# ML estimates for materials that may not exist (not first-principles results)

Compound & Theory & Remark & Result \\
\hline
In$_{0.875}$Al$_{0.125}$As/AlP$_{0.375}$Sb$_{0.625}$ heterojunction grown on Zn$_{0.125}$Cd$_{0.875}$Se(001) & ML-HSE06 + SOC & this method failed a lab check & hole barrier from In$_{0.875}$Al$_{0.125}$As into AlP$_{0.375}$Sb$_{0.625}$ -0.1 eV \\
Al$_{0.8125}$Ga$_{0.1875}$Sb/In$_{0.0625}$Al$_{0.9375}$As heterojunction grown on InP(001) & ML-HSE06 + SOC & this method failed a lab check & hole barrier from Al$_{0.8125}$Ga$_{0.1875}$Sb into In$_{0.0625}$Al$_{0.9375}$As 0.9 eV \\
In0.8125Ga0.1875As/In0.5625Al0.4375As on GaAs(001) & ML-HSE06 + SOC & this method failed a lab check & hole barrier from In$_{0.8125}$Ga$_{0.1875}$As into In$_{0.5625}$Al$_{0.4375}$As 0.3 eV \\
Si0.71875Ge0.28125/Si0.3125Ge0.6875 on Si(001) & ML-HSE06 + SOC & this method failed a lab check & hole barrier from Si$_{0.71875}$Ge$_{0.28125}$ into Si$_{0.3125}$Ge$_{0.6875}$ -0.4 eV \\